Predictions of a model fitted to DFT for real and hypothetical materials.

[ML-DFT (r2SCAN)] rhombohedral Sc8PTe3Se3 [R-3m]: reflectance (633 nm) = 41.0 %